Ba1 Cu1 O2 [P3c1]
functional: ML-r2SCAN+U+rVV10
energy change from FM to the most stable non-FM ordering: -2 meV per magnetic atom